# Values estimated by a neural network for known or invented materials (not calculations)

Ga4SiO8 (C2/m), interstitial B by an ML model of the study of a defect (r²SCAN, against HSE06's band edges) (remark: further charges may be stable) => defect formation energy (DFE) with EF at the center of the band gap, under defect-favoring growth conditions 0.74 eV
Bi₂O₂(SeO₃) (Aem2, No. 39), As_O, in the growth that favours it most by ML-r²SCAN+rVV10 with HSE06 band edges (remark: further charges may be stable) => defect formation energy with EF halfway between the VBM and CBM 3.88 eV
BiW₂Se₂S₂BrCl₂ (P1, No. 1), N_S by an ML model of the study of a defect (r²SCAN+rVV10, against HSE06's band edges, with one trapped carrier's self-interaction removed) (remark: further charges may be stable) => defect formation energy (DFE) with EF at the center of the band gap, under defect-favoring growth conditions 1.52 eV
Ag2ZnSiTe4 (I-4), interstitial O, in the growth that favours it most by ML-r²SCAN+rVV10 with HSE06 band edges (remark: further charges may be stable) => defect formation energy with EF halfway between the VBM and CBM 2.32 eV
BaYAuTeSe₂ (Pc, No. 7), Se_Te, in the growth that favours it most by ML-r²SCAN+rVV10 with HSE06 band edges (remark: further charges may be stable) => defect formation energy with EF halfway between the VBM and CBM 0.03 eV
B1 AlN, B_Al, in the growth that favours it most by ML-r²SCAN with HSE06 band edges (remark: further charges may be stable) => defect formation energy with EF halfway between the VBM and CBM 3.12 eV
C4H4Ag2O4S (P21/c), interstitial O, in the growth that favours it most by ML-r²SCAN with HSE06 band edges (remark: further charges may be stable) => defect formation energy with EF halfway between the VBM and CBM 1.53 eV
benitoite-type BaSi₄O₉, K_Ba, in the growth that favours it most by ML-r²SCAN with HSE06 band edges (remark: further charges may be stable) => defect formation energy with EF halfway between the VBM and CBM -0.33 eV